Task: estimate the ML-r²SCAN with HSE06 band edges result for tin-site calcium (CaSn) in Sr₂SnTe₂S₂ (P2₁/m, monoclinic) (in the growth that favours it most) (remark: further charges may be stable).
Answer: formation energy with Fermi level in mid gap 2.03 eV

Task: estimate the ML-DFT-HSE06 result for the In₄CO₄ (110) surface (Cmc2₁, orthorhombic) (from the bulk band edges).
Answer: ionization potential 5.96 eV